# Estimates from a network trained on simulations for materials that may not exist (not first-principles results)

[ML-r²SCAN] AlCo2Zn2 (space group I4/mmm): interband ε2 averaged over 800–2500 nm = 26.5
[ML-r²SCAN] LaYNi2 (space group Pmc21): interband ε2 averaged over 800–2500 nm = 40.3
[ML-r²SCAN] La4GeN3 (space group P21/m): interband ε2 averaged over 800–2500 nm = 9.6
[ML-r²SCAN] Ba8Zn6PtRh2 (space group P-6m2): interband ε2 averaged over 800–2500 nm = 29.0
[ML-r²SCAN] Li2La2GaB14 (space group Pm-3m): interband ε2 averaged over 800–2500 nm = 15.1
[ML-r²SCAN] LiPtHg (space group F-43m): interband ε2 averaged over 800–2500 nm = 21.6
[ML-r²SCAN] Mn3Pd2Au3 (space group P-62m): interband ε2 averaged over 800–2500 nm = 34.4
[ML-r²SCAN] FeRh6Cu5 (space group Cmmm): interband ε2 averaged over 800–2500 nm = 64.2
[ML-r²SCAN] Sc5NiAl4 (space group P4/mmm): interband ε2 averaged over 800–2500 nm = 25.5
[ML-r²SCAN] Ru2ZnIr (space group P4mm): interband ε2 averaged over 800–2500 nm = 63.8
[ML-r²SCAN] Y4PtB8 (space group Pmm2): interband ε2 averaged over 800–2500 nm = 23.9
[ML-r²SCAN] Ba3Au2Zn2 (space group Immm): interband ε2 averaged over 800–2500 nm = 33.7
[ML-r²SCAN] Al5Pb3 (space group P63/mcm): interband ε2 averaged over 800–2500 nm = 71.1
[ML-r²SCAN] MgPd3Ga (space group C222): interband ε2 averaged over 800–2500 nm = 34.5
[ML-r²SCAN+rVV10] Ba3Zn2Sb2Bi2 (space group C2/m): interband ε2 averaged over 800–2500 nm = 2.8
[ML-r²SCAN] Sn3Ru2Rh (space group P4/mmm): interband ε2 averaged over 800–2500 nm = 24.0
[ML-r²SCAN] Sr7Co2Ga2 (space group Cmmm): interband ε2 averaged over 800–2500 nm = 25.1
[ML-r²SCAN] LaRhZnSi2 (space group I-4m2): interband ε2 averaged over 800–2500 nm = 27.9
[ML-r²SCAN] Zr6Zn2N (space group Fm-3m): interband ε2 averaged over 800–2500 nm = 37.6
[ML-r²SCAN] BaMg9In2Ni2Rh6 (space group P-6m2): interband ε2 averaged over 800–2500 nm = 39.5
[ML-r²SCAN] ScCo3SnAs12Ru2 (space group Pnma): interband ε2 averaged over 800–2500 nm = 11.7
[ML-r²SCAN] LaYAl4 (space group F-43m): interband ε2 averaged over 800–2500 nm = 39.7
[ML-r²SCAN] AlMg5Cu6 (space group Cmmm): interband ε2 averaged over 800–2500 nm = 23.3
[ML-r²SCAN] MgRe6Zn5 (space group P4/m): interband ε2 averaged over 800–2500 nm = 33.7